This document contains no calculations or measurements, only machine-learned estimates of what each named method would give. Some random noise has been added.

The pair binding energy that ML-predicted HSE06 assigns to SiGe, ordered as zinc blende (the real alloy is random) containing Sr substituting for Ge and the Pt_i defect as nearest neighbours (remark: all defects neutral) is 2.9 eV.
For W on a host lattice site and a single B atom replacing Ge in adjacent positions in the germanium lattice, the ML-predicted HSE06 defect binding energy (pair and separate parts all uncharged, positive means bound) is about 0.5 eV.
Within ML-predicted HSE06, the attachment energy (one extra neutral interstitial joining a neutral cluster, positive if bound) for the Ni interstitial trapped by a vacancy decorated with three Zn on adjacent substitutional sites in Si comes to 1.9 eV.
The ML-predicted HSE06 prediction for the binding energy (energy released when two neutral defects form a neutral pair) of a vacancy on the Si sublattice in the first coordination shell of Fe on the Si sublattice in SiGe, ordered as zinc blende (the real alloy is random) is 0.5 eV.
Entry for Cr substituting for Si paired with H at an interstitial site at nearest-neighbour distance in SiGe, ordered as zinc blende (the real alloy is random): ML-predicted HSE06 binding energy (cost of moving the two defects far apart, all species neutral) = 2.2 eV.
Based on ML-predicted HSE06, the pair binding strength (energy by which the neutral pair lies below its separate neutral constituents) for an extra Sc atom between lattice sites in the first coordination shell of the Fe interstitial in silicon is estimated at about 1.3 eV.
The defect-defect binding energy obtained with ML-predicted HSE06 for the nearest-neighbour pair of Re at a site normally held by Si and the S-on-Ge substitution in SiGe, ordered as zinc blende (the real alloy is random) (remark: all defects neutral) is 2.3 eV.
